Note: every value here is a machine-learned estimate of the named method's result; none was calculated or measured. Some random noise has been added.

Using ML-r2SCAN, we find that the segregation energy per dopant atom for the Gd5Si3/Ge(111) heterointerface hosting N substituting for Ge (remark: an idealized interface) is -4.4 eV.
For an interface between Ba (bcc) and SiGe(110) containing Mg on a host lattice site (remark: an idealized interface), the segregation energy (dopant energy at the best interface site minus that inside the semiconductor) expected from ML-r2SCAN is about -2.3 eV.
Method: ML-r2SCAN; property: dopant segregation energy (best interface site relative to the semiconductor interior, negative if the interface is preferred); structure: one Al atom in place of a host Si atom at the junction of ErSi (CrB type) and Si(110) (remark: an idealized interface); value: -0.8 eV.
For reference, the ML-r2SCAN segregation energy (minimum dopant energy over interface sites minus its energy within the semiconductor) for one S atom in an interstitial position at the boundary between Si(111) and a film of ZrMo2 (relaxed from COD 1522745) (remark: an idealized interface) is about -2.06 eV.
Method: ML-r2SCAN; property: segregation energy (final minus initial energy as the dopant leaves the semiconductor interior for the best interface site); structure: substitutional B at the junction of Yb3Si5 and Ge(001) (remark: an idealized interface); value: -0.07 eV.
For reference, the ML-r2SCAN energy of segregation (dopant at the optimal interface site minus dopant in the semiconductor) for C on a host lattice site placed at the Ta-on-Si(001) interface (remark: an idealized interface) is -1.49 eV.
Using ML-r2SCAN, we find that the segregation energy per dopant atom for a single Ru interstitial sitting between the RhO2 film and the Si(110) surface (remark: an idealized interface) is -1.9 eV.
When HfGe (FeB type) on Si(110) with Sb on a host lattice site at the interface (remark: an idealized interface) is treated with ML-r2SCAN, the bulk-to-interface segregation energy is -1.1 eV.
The dopant segregation energy (best interface site relative to the semiconductor interior, negative if the interface is preferred) that ML-r2SCAN assigns to S at an interstitial site at the buried interface of Hf5Ga3 (relaxed from COD 1523286)-covered Si(001) (remark: an idealized interface) is about -3.0 eV.
The ML-r2SCAN prediction for the segregation energy (dopant energy at the best interface site minus that inside the semiconductor) of the amorphous TiO2/Si(001) interface with an extra Ni atom between lattice sites (remark: an idealized interface; a learned potential made the glass) is -0.3 eV.
We report the ML-r2SCAN best-site segregation energy for N at an interstitial site located at the Si(001)/YCu5 boundary (remark: an idealized interface) as -2.82 eV.
Result for interstitial Ru at the junction of Ta5Si3 (relaxed from COD 1528331) and Si(111) (remark: an idealized interface), ML-r2SCAN level, segregation energy: -2.0 eV.
Going by ML-r2SCAN, the segregation energy (final minus initial energy as the dopant leaves the semiconductor interior for the best interface site) for Ga on the Si sublattice at an interface site in the amorphous Si0.9Ge0.1O2/Si(001) stack (remark: an idealized interface; a learned potential made the glass) should be about -0.3 eV.
With exchange and correlation described by ML-r2SCAN, the best-site segregation energy for one Te atom in place of a host Si atom at the Hf3Si2/Si(001) interface (remark: an idealized interface) is -1.80 eV.
The short answer is that the ML-r2SCAN best-site segregation energy (interface minus semiconductor interior) for Mo3Ga on Si(110) with the O_i defect at the interface (remark: an idealized interface) is -0.1 eV.
In ML-r2SCAN, the dopant segregation energy associated with an extra Cl atom between lattice sites at the Si(001) face beneath a layer of amorphous Y0.6B0.4O1.5 (remark: an idealized interface; a learned potential made the glass) is about -5.5 eV.
If ML-r2SCAN is used for interstitial Zr at the buried interface of LaC2-covered Si(001) (remark: an idealized interface), the resulting segregation energy is -0.9 eV.
The ML-r2SCAN best-site segregation energy for an interface between MoNi4 and Si(111) containing one Co atom in an interstitial position (remark: an idealized interface) is -1.5 eV.
